Sr2AgAu6P (space group R-3m) / ML-r2SCAN meta-GGA / Im ε_inter at ħω = 1 eV 25.3
Cu-Nb-Mo compound CuNb₂Mo (space group No. 123) / ML-r2SCAN meta-GGA / Im ε_inter at ħω = 1 eV 39.3
LuTiAl6 (space group P-6m2) / ML-r2SCAN meta-GGA / Im ε_inter at ħω = 1 eV 35.5
La-Cu-Zn compound LaCuZn (space group No. 189) / ML-r2SCAN meta-GGA / Im ε_inter at ħω = 1 eV 38.4
Hf3ZrTi4Sb6P2 (space group P-6m2) / ML-r2SCAN meta-GGA / Im ε_inter at ħω = 1 eV 32.2
Ba4La8Ag6Rh3 (space group Pm) / ML-r2SCAN meta-GGA / Im ε_inter at ħω = 1 eV 34.6
Y-Pd-Ga compound Y₃Pd₇Ga₂ (space group No. 166) / ML-r2SCAN meta-GGA / Im ε_inter at ħω = 1 eV 38.8
Ti-Mg-Au compound TiMgAu (space group No. 107) / ML-r2SCAN meta-GGA / Im ε_inter at ħω = 1 eV 32.4
Mg3Rh8B6 (space group Fmmm) / ML-r2SCAN meta-GGA / Im ε_inter at ħω = 1 eV 28.8
YFeNP (space group No. 139) / ML-r2SCAN meta-GGA / Im ε_inter at ħω = 1 eV 10.9
Fe₄C₂TeSe (space group No. 160) / ML-r2SCAN meta-GGA / Im ε_inter at ħω = 1 eV 28.7
Fe-Ta-Nb compound Fe₃TaNb₄ (space group No. 70) / ML-r2SCAN meta-GGA / Im ε_inter at ħω = 1 eV 54.5
thorium tantalum titanium silicide ThTa₄TiSi₁₂ (space group No. 191) / ML-r2SCAN meta-GGA / Im ε_inter at ħω = 1 eV 24.3
indium ruthenium phosphide InRu₃P₂ (space group No. 26) / ML-r2SCAN meta-GGA / Im ε_inter at ħω = 1 eV 26.3
Y-Pd-In compound YPdIn (space group No. 186) / ML-r2SCAN meta-GGA / Im ε_inter at ħω = 1 eV 24.0
ZrIrPtGa (space group P312) / ML-r2SCAN meta-GGA / Im ε_inter at ħω = 1 eV 27.9
Ag4AuSe8 (space group F-43m) / ML-r2SCAN meta-GGA / Im ε_inter at ħω = 1 eV 14.8
Sr₂Zn₉Ag₃Pd₂Rh₆ (space group No. 186) / ML-r2SCAN meta-GGA / Im ε_inter at ħω = 1 eV 37.9
Ba2AuSn3In4 (space group P-4m2) / ML-r2SCAN meta-GGA / Im ε_inter at ħω = 1 eV 27.8
calcium lanthanum hafnium silicide CaLaHf₂Si₂ (space group No. 194) / ML-r2SCAN meta-GGA / Im ε_inter at ħω = 1 eV 22.9
vanadium silver germanide V₃Ag₈Ge (space group No. 1) / ML-r2SCAN meta-GGA / Im ε_inter at ħω = 1 eV 44.9
Mg-Ti-Pd compound Mg₅TiPd₆ (space group No. 65) / ML-r2SCAN meta-GGA / Im ε_inter at ħω = 1 eV 30.9
Ni-Ag compound Ni₇Ag (space group No. 225) / ML-r2SCAN meta-GGA / Im ε_inter at ħω = 1 eV 32.4
yttrium platinum gold germanide Y₂PtAu₃Ge₄ (space group No. 115) / ML-r2SCAN meta-GGA / Im ε_inter at ħω = 1 eV 29.9
Sr₅GeSc₄ (space group No. 123) / ML-r2SCAN meta-GGA / Im ε_inter at ħω = 1 eV 26.1
cadmium antimonide CdSb₂ (space group No. 141) / ML-r2SCAN+rVV10 / Im ε_inter at ħω = 1 eV 44.7
barium strontium niobium silicide Ba₃SrNb₂Si₄ (space group No. 15) / ML-r2SCAN meta-GGA / Im ε_inter at ħω = 1 eV 15.8
Pt-Rh-Zn compound PtRh₅Zn₄ (space group No. 148) / ML-r2SCAN meta-GGA / Im ε_inter at ħω = 1 eV 47.4
In-Cu-Au compound InCu₃Au₄ (space group No. 12) / ML-r2SCAN meta-GGA / Im ε_inter at ħω = 1 eV 22.3
zirconium palladium germanide Zr₂PdGe₂ (space group No. 127) / ML-r2SCAN meta-GGA / Im ε_inter at ħω = 1 eV 26.5
magnesium rhodium germanide MgRh₂Ge (space group No. 155) / ML-r2SCAN+rVV10 / Im ε_inter at ħω = 1 eV 28.5
Ca-Y-Ni-Pb compound CaYNi₄Pb₂ (space group No. 25) / ML-r2SCAN meta-GGA / Im ε_inter at ħω = 1 eV 33.2